FeCoZn₂ [P4/mmm, no. 123], (102) surface | an ML model of the study of adsorption in HSE06+D4 (starting from r2SCAN's structures) | adsorption energy of H by HSE06+D4 -0.80 eV
C₆H₅Cl₂NO [P2₁/c, no. 14] | ML-r2SCAN+rVV10 | hole mass 6.3 m_e